{"formula": "Ta3KO8", "sg": "Cmcm, orthorhombic", "xc": "ML-r²SCAN", "G [GPa]": 30}
{"formula": "Sr3P2", "sg": "I-42d, tetragonal", "xc": "ML-r2SCAN+rVV10", "incompressibility [GPa]": 40}